{"formula": "Al5Mo7N14", "sg": "No. 63", "xc": "ML-DFT (r2SCAN)", "magnetic moment [Bohr magnetons per atom]": 0.000}